Machine-learned estimates follow: all values approximate what the named method would give, and none is a calculation or measurement. Some random noise has been added.

When an interface between La5Si3 and SiGe(001) containing Al on the Si sublattice (remark: an idealized interface) is treated with ML-r2SCAN, the interfacial segregation energy (energy at the preferred interface site, taking the semiconductor interior as zero) is about -0.9 eV.
Turning to Ag(111) on Ni2Si(210) (Co2Si structure) with an amount of O equivalent to 1 ML where the two meet (remark: not checked against measurements), the ML-r2SCAN relaxed work of separation (impurity left on the energetically preferred surface) amounts to about 0.7 J/m².
Modelling an interstitial Mo atom at the junction of IrSi and Si(110) (remark: an idealized interface) with ML-r2SCAN, one finds that the segregation energy (minimum dopant energy over interface sites minus its energy within the semiconductor) is -1.97 eV.
The short answer is that the ML-HSE06 neutral-state binding energy for the In-on-Hf substitution directly beside H at a site normally held by O in HfZrO4 is about 1.1 eV.
Entry for the Zn-on-Si substitution at the buried interface of Y3Si5 (AlB2 type with ordered vacancies)-covered SiGe(001) (remark: an idealized interface): ML-r2SCAN interface segregation energy = -1.8 eV.
Method: ML-HSE06; property: pairwise binding energy; structure: the nearest-neighbour pair of an adsorbed Fe atom and one Au atom adsorbed on the sheet in monolayer MoTe2 (remark: all defects neutral); value: about 1.4 eV.
The entry for the Ag(111)-on-YF3(111) (β-YF3 structure) interface carrying H at an areal density of 5.0 nm^-2 (remark: not checked against measurements) records the ML-r2SCAN separation energy per unit area (after relaxation, impurity kept on the side that minimizes the energy) as about 0.3 J/m2.
